Machine-learning estimates, not calculations

{"formula": "B2 LiTl (110) with a cubic LaSe (100) overlayer", "xc": "ML-predicted r2SCAN+rVV10", "interfacial work of separation [J/m^2]": 0.87}
{"formula": "cubic GaAs (111)B with a hexagonal Hf5Al3N (0001) overlayer", "xc": "ML-predicted r2SCAN+rVV10", "remark": "this method failed a lab check: work of separation", "interfacial work of separation [J/m^2]": 2.66}